ML-r²SCAN predicts that Be2AgNaCl6 [C2221, No. 20] has an electron effective mass of 0.49 m₀.
ML-r²SCAN predicts that NiHf2As2 [P63/mmc, No. 194] (remark: without LO-TO splitting) has a highest Γ-point phonon frequency of 298 1/cm.
ML-r²SCAN gives the (110) surface of ScW2O6 [P42/mnm] an E_surf of 1.10 J/m².
ML-r²SCAN gives TaMoN2 [R3] an unscreened plasma frequency of 2.99 eV.
ML-r2SCAN+rVV10 with HSE06 band edges predicts that monoclinic V2Se9(110) on an orthorhombic barium zinc fluoride (010) substrate has a VBO (V2Se9 − BaZnF4) of 3.74 eV.
ML-r2SCAN+rVV10 gives a-Ge0.15Sb0.4Te0.2Se0.25 (remark: a learned potential made the glass) a gravimetric density of 5.54 g/cm3.
ML-r2SCAN+rVV10 predicts that a-Al0.81Ti0.19O1.59 (remark: a learned potential made the glass) has an E of 157 GPa.
ML-GGA-PBEsol gives the (301) surface of Rh [P42/mnm] a vacuum work function of 5.08 eV.
ML-RPBE gives the (31-1) surface plane of Sn3ZnMn2 [Cm, No. 8] an energy of nitrogen adsorption with the revised Perdew–Burke–Ernzerhof (RPBE) functional of 0.18 eV.
ML-r²SCAN gives the (011) surface plane of WTi [Cmmm, No. 65] a vacuum work function of 3.71 eV.
ML-r²SCAN predicts that a crystalline MoZrN2/a-ZrO2 stack, interfacial oxygen 7 nm⁻² (remark: a learned potential made the glass; this method failed a lab check) has an effective gate work function φm,eff of 4.76 eV.
ML-HSEsol predicts that C18H26Cl2N2 [P-1, No. 2] has an estimated VBM–CBM gap of 4.29 eV.
ML-r²SCAN gives GeTa2O6 [C2/m, No. 12] a modulus of rigidity (G) of 59 GPa.
ML-r2SCAN+rVV10 gives amorphous Zn80Al11Fe9 oxide (remark: a learned potential made the glass) an E of 93 GPa.
ML-r2SCAN+rVV10 with HSE06 band edges predicts that rhombohedral RbErO2(0001) covered by cubic platinum(110) (remark: this method failed a lab check; 4f levels left out) has an n-type Schottky barrier height of 4.41 eV.
ML-r²SCAN predicts that Y3O8Te2Cl [Pnma, No. 62] (300 K) has a lattice thermal conductivity κ_pure of isotopically pure material of 1.71 W m⁻¹ K⁻¹.
ML-r²SCAN gives Gd(OH)Se [P1] an electron effective mass of 4.1 m₀.
ML-RPBE predicts that the (110) surface plane of AlGd3O6 [Cmc21, No. 36] has an energy of hydrogen adsorption with the revised Perdew–Burke–Ernzerhof (RPBE) functional of 0.91 eV.
ML-r²SCAN predicts that amorphous lanthanum aluminum strontium oxynitride (Al/(La+Al+Sr) = 0.27, Sr/(La+Al+Sr) = 0.11, N/(N+O) = 0.2) (remark: a learned potential made the glass) has a static relative permittivity of 21.9.
ML-r2SCAN with HSE06's shift predicts that amorphous germanium yttrium oxynitride (Y/(Ge+Y) = 0.25, N/(N+O) = 0.5) (remark: a learned potential made the glass; this method failed a lab check) has an estimated Tauc-plot optical bandgap of 3.46 eV.
ML-r2SCAN+rVV10 with HSE06 band edges gives rhombohedral strontium cyanamide (01-12) on a cubic zinc sulfide (100) substrate, coincidence cell 2 a VBO (SrCN2 − ZnS) of -0.41 eV.
ML-r²SCAN gives Mg5Na10Si5C8O12 [P-1, No. 2] a formation energy per atom of -1.69 eV/atom.
ML-r2SCAN+rVV10 predicts that Cu3Si2AgAu4Se8 [Pca21] has a modulus of rigidity (G) of 17.4 GPa.
ML-HSE predicts that a Li atom occupying a Zn lattice site (Li_Zn) in ZnSr2N2 [I4/mmm, No. 139] (remark: further charges may be stable) has an ε(0/-1) − Ev of 0.26 eV.